The ML-estimated melting point of Te0.85Fe1.07S0.15 at room temperature is 1300 kelvins. The ML-estimated melting point of O9P2Zn4 at room temperature is 1200 kelvins. The ML-estimated melting point of Eu2Rh2O5 at room temperature is 1600 kelvins. The ML-estimated melting point of Zr3Zn (Pm-3m, No. 221) at room temperature is 1600 kelvins.